At the ML-DFT (r2SCAN) level, Lu4TiSn3O14 (R-3m) shows a sound velocity vT (shear mode) of 3.58 km/s. At the ML-DFT (r2SCAN) level, Mn6Hf12AsC4N (P1, #1) shows a sound velocity vT (shear mode) of 2.85 km/s. According to ML-DFT (r2SCAN), Zn2RhNi (P4/mmm, #123) has a sound velocity vT (shear mode) of 2.81 km/s. At the ML-r2SCAN+U level, MgGe(AsO4)2 (I-4m2) shows a sound velocity vT (shear mode) of 3.84 km/s. According to ML-DFT (r2SCAN), In7Ag2 (P-31m, #162) has a sound velocity vT (shear mode) of 1.073 km/s. According to ML-r2SCAN+rVV10, Cu2FeO6 (P-31m, #162) has a sound velocity vT (shear mode) of 3.75 km/s. At the ML-r2SCAN+U level, Fe4CoCaO8 (R3m, #160) shows a sound velocity vT (shear mode) of 3.58 km/s. At the ML-DFT (r2SCAN) level, YCoHfS4 (Imma) shows a sound velocity vT (shear mode) of 2.59 km/s.